Estimates, from a fitted model

For each compound: ML-estimated total thermal conductivity [W/(m K)]; ML-estimated modulus of elasticity [GPa]
tetragonal In0.15Ga1.85HgSe4 (I-4) 1.15 53
Nb2Cr3O14 3.80 57
BiPd2I3Br4 0.62 19.8
Li6Ni4Te6Se 1.91 45.5
V4SiFe3.94Ni0.06 8.2 260
Al8As7Sb 23.0 99
Ca4YSc3O10 2.18 178
Sr3Co3Si2S12 1.36 60
Y3Ag3MoSe8 0.70 66
BaSrMgAs2 1.26 65
V2Sn2O7 6.0 244
MgGePAs 9.7 77
AsBiSe4 0.75 33.4
CsPS2 1.08 15.6
FeCuSe 3.75 68
Ba1.88Sr0.12BN2F 1.53 47.8
Li5Zn2Cl9 1.26 38.2
Zn0.9Sr0.1O 6.5 105
Pr2Mn3Sb3.9In0.1S12 0.87 59
Sc1.5Yb0.5Si2O7 5.2 206
CsInBr4 0.482 13.0
CaZn2AsInP2 2.09 95
Ca0.9Cd0.1CO3 2.23 81
CuCo0.66Sn1.34S4 1.17 82